Surrogate-model predictions

Task: estimate the estimated HSE06 result for interstitial Zn beside an Al atom occupying a Zn site in wurtzite ZnO (remark: shallow levels aren't counted).
Answer: charge transition level (+3/+1) below the conduction band minimum 0.19 eV

Q: What does ML-predicted HSE06 give for an extra Zr atom between lattice sites directly beside Nb occupying one Zr site in monoclinic ZrO2?
A: The fixed-charge binding energy for Nb_Zr(+1) + Zr_i(+3) → Nb_Zr–Zr_i(+4) is -0.14 eV.